Output of a DFT surrogate for materials that may not exist (not calculations)

ML-r2SCAN+rVV10 run on AlInP2 (100) (P-4m2) [zincblende (110)]/Cu2HgGeS4 (110) (I-42m) (remark: this method failed a lab check) finished: work of separation = 1.24 J/m²